Surrogate-model predictions

With ML-estimated r2SCAN, we obtain for diffusion of the Cd(Co)-Va(Co) complex in fluorite-type CoSi2 (No. 225) a migration barrier of 2.89 eV.
Calculations on a C–Ni defect pair (C(i)–Ni(i)) in tetragonal rutile SnO2 with ML-estimated HSE06 yield a binding energy E_b (> 0 is attractive) for (C(i)-Ni(i)) (q = +2) formed from C(i) (q = +2) + Ni(i) (q = 0) of 0.78 eV.
With surrogate HSE06, we obtain for a Nb–P defect pair (NbHf–PHf) in baddeleyite-type HfO2 (remark: shallow levels aren't counted) a (0/-) level relative to the valence band maximum of 4.06 eV.
With ML-predicted r2SCAN, we obtain for Na hopping between interstitial positions in monoclinic ZrO2 (No. 14) (singly positive) a migration barrier of 2.36 eV.
With surrogate HSE06, we obtain for an Ag–Mn defect pair (AgIn–MnIn) in InGaZnO4 (No. 10) (ordered alloy) a binding energy E_b (> 0 is attractive) for (Ag(In)-Mn(In)) (q = 0) formed from Ag(In) (q = -1) + Mn(In) (q = +1) of 0.75 eV.
Calculations on Sn hopping between interstitial positions in rhombohedral YOF (No. 166) (net charge +4) with ML-estimated r2SCAN yield a migration barrier of 2.62 eV.
Calculations on a Na–H defect pair (Na(Ge)–H(i)) in rutile GeO2 (No. 136) with ML-estimated HSE06 yield a binding energy E_b (> 0 is attractive) for (Na(Ge)-H(i)) (q = +1) formed from Na(Ge) (q = 0) + H(i) (q = +1) of 1 eV.
Calculations on In on B's site next to S on As's site in cubic BAs (F-43m) with estimated HSE06 (remark: shallow levels aren't counted) yield a (+/-) level relative to the valence band maximum of 1.61 eV.
With ML-predicted HSE06, we obtain for a B–Fe defect pair (B(Si)–Fe(i)) in beta-Si3N4 a binding energy E_b (> 0 is attractive) for E_F at the CBM of -0.41 eV.
Calculations on a Ni–O defect pair (Ni(i)–O(i)) in GaAs with estimated HSE06 yield a binding energy E_b (> 0 is attractive) for E_F at midgap of 0.33 eV.
Calculations on Hf on Mg's site next to interstitial H in MgO (Fm-3m) with surrogate HSE06 yield a binding energy E_b (> 0 is attractive) for (Hf(Mg)-H(i)) (q = +3) formed from Hf(Mg) (q = +2) + H(i) (q = +1) of -0.85 eV.
With estimated HSE06, we obtain for an Ag–C defect pair (AgSi–CSi) in α-quartz SiO2 (remark: shallow levels aren't counted) a (2-/3-) level relative to the valence band maximum of 4.47 eV.
Calculations on Mn migration by the interstitial mechanism in Cu2O (Pn-3m) (cuprite, charge +3) with estimated HSE06 yield a migration barrier of 0.67 eV.
Calculations on vanadium hopping between interstitial positions in 4H-SiC (No. 186) (doubly positive) with estimated r2SCAN yield a migration barrier of 3.14 eV.
With ML-HSE06, we obtain for an Ag–Sb defect pair (AgSi–SbSi) in Si a binding energy E_b (> 0 is attractive) for (Ag(Si)-Sb(Si)) (q = -1) formed from Ag(Si) (q = -2) + Sb(Si) (q = +1) of 1.09 eV.
Calculations on I hopping between interstitial positions in diamond-cubic C (No. 227) (singly negative) with ML-predicted r2SCAN yield a migration barrier of 6.03 eV.
Calculations on a W–W defect pair (WMo–WMo) in molybdenite (MoS2) (No. 194) with ML-predicted HSE06 yield a binding energy E_b (> 0 is attractive) for neutral pair from neutral constituents of -0.17 eV.
With ML-predicted HSE06, we obtain for a C–Ca defect pair (CZr–CaSi) in ZrSiO4 (No. 141) a binding energy E_b (> 0 is attractive) for neutral pair from neutral constituents of 2.32 eV.
Calculations on an Ag–Co defect pair (Ag(Ge)–Co(i)) in zinc blende SiGe (ordered alloy) with ML-predicted HSE06 yield a binding energy E_b (> 0 is attractive) for E_F at the VBM of 0.59 eV.
With ML-r2SCAN, we obtain for Cr hopping between interstitial positions in rhombohedral LaAlO3 (No. 167) (doubly positive) a migration barrier of 1.65 eV.
With ML-estimated HSE06, we obtain for a Hf–Sn defect pair (HfAl–SnAl) in α-Al2O3 a binding energy E_b (> 0 is attractive) for (Hf(Al)-Sn(Al)) (q = -1) formed from Hf(Al) (q = 0) + Sn(Al) (q = -1) of 1.24 eV.
With ML-predicted HSE06, we obtain for a C–F defect pair (C(O)–F(i)) in beta-Ga2O3 (No. 12) (remark: shallow levels aren't counted) a (4+/3+) level relative to the valence band maximum of 1.01 eV.
Calculations on Hf on Ti's site next to a vacancy of O in tetragonal SrTiO3 (I4/mcm) with ML-HSE06 yield a binding energy E_b (> 0 is attractive) for (Hf(Ti)-Va(O)) (q = +2) formed from Hf(Ti) (q = 0) + Va(O) (q = +2) of -0.28 eV.
With surrogate r2SCAN, we obtain for S hopping between interstitial positions in ZnSe (doubly positive) a migration barrier of 0.84 eV.